Estimates, from a fitted model

Columns: ML-estimated highest optical phonon frequency [cm^-1]; ML-estimated room-temperature thermal conductivity [W/m·K]; ML-estimated melting point [K]; ML-estimated volume per atom [Å³ per atom]; ML-estimated bulk modulus [GPa]
Eu2FeI6, 163 0.79 886 39 17.5
orthorhombic Na₂P₂Si (Ibam), 510 3.15 1114 22 34.0
O₈S₂VY, 1223 2.49 1057 12.5 51
BiP, 276 7.7 775 26 43.8
ClF₆Rb, 672 0.98 391 15.5 15.2
In₅O₁₀P, 1002 3.94 1860 12.5 160
SbP2, 393 6.9 950 22 38.8
O₄PbTe, 762 2.03 1266 14.2 78
Ir₄Si₄Tm₃, 430 9.4 2265 16.6 182
AuMnSe₄, 250 1.82 1020 23 41.3
Eu₁₁O₂₀, 511 4.75 2322 13.9 165
BEuP₂, 739 7.3 1524 19.0 69
O₈RuSm₄, 677 1.96 2172 13.6 151
NdO₉Sb₃, 849 4.79 1745 12.7 158
cubic Cs₂Zr₀.₉₉₂Re₀.₀₀₈Cl₆ (Fm3̄m), 323 0.68 1033 31 11.7
Ba₂O₆TeZn, 717 3.11 1838 13.6 134
GaK₅Mn₃Se₇, 279 1.05 1109 29 23.8
AsPrS₄, 439 1.52 1188 24 40.7
cubic F₆Na₂Sn (Fm3̄m), 609 3.28 1009 14.5 30.3
Bi₂SrTe₄, 132 0.89 1078 34 35.9
H₆KO₁₄Sc₃Se₂, 2296 1.99 985 11.5 47.6
Ag₂Al₄BaTe₁₀Zn₂, 339 0.72 1224 30 33.9
CoInS₃, 369 2.60 1219 19.2 58
Li₂O₃Tb, 619 3.46 1672 11.1 94